Machine-learning estimates, not calculations

crystal  functional  remark  result
P6/mmm MgB2(10-11) on Pnma TcP3(100)  estimated r2SCAN+rVV10  this method failed a lab check: work of separation  work of interfacial separation 2.06 J m⁻²
P6_3/mmc MnAs(10-10) on top of Fm-3m NaCl(100)  estimated r2SCAN+rVV10  this method failed a lab check: work of separation  work of interfacial separation 0.23 J m⁻²
I-43m Pd16S7(110) on Cmcm Hf3AlN(001)  estimated r2SCAN+rVV10  -  work of interfacial separation 4.05 J m⁻²
interface between Ag(001) and ε-TaN-type TaN(11−20)  estimated r2SCAN+rVV10  this method has passed no lab check, and failed one on pairs that react  work of separation (WoS) 1.3 J m⁻²